Estimates from a network trained on simulations (not simulated directly).

Al(111) deposited on AlPO4(10−12) (berlinite type) was studied in ML-r2SCAN+rVV10 with HSE06 band edges, where its electron barrier equals 2.3 eV.
Pd(111) deposited on SiC(110) (zinc blende structure) was studied in ML-r2SCAN+rVV10 with HSE06 band edges, where its electron barrier equals 0.9 eV.
Within ML-r2SCAN+rVV10 with HSE06 band edges, Rh(001) deposited on LiF(001) (rock salt type) is found to have an electron barrier of 6.4 eV.
Within ML-r2SCAN+rVV10 with HSE06 band edges, Pt(111) deposited on Na2O(111) (antifluorite type) is found to have an electron barrier of 2.7 eV.